A fitted model's guesses for real and hypothetical materials.

| compound | symmetry | functional | formation energy with spin-orbit coupling [eV/atom] |
|---|---|---|---|
| Rh1 Ta1 Zn1 | #107 | ML-r2SCAN meta-GGA | -0.39 |
| Al2 Ba3 Ge3 | #189 | ML-r2SCAN meta-GGA | -0.53 |